Surrogate-model predictions

estimated r²SCAN+rVV10 run on C2/m TaAs2(10-1) on R-3m NiCl2(0001) (remark: this method failed a lab check: work of separation) finished: work of interfacial separation = 0.24 J/m^2
estimated r²SCAN+rVV10 run on Hf(10-10)/Cu2ZnGeS4(103) interface (remark: this method failed a lab check: work of separation) finished: work of interfacial separation = 3.34 J/m^2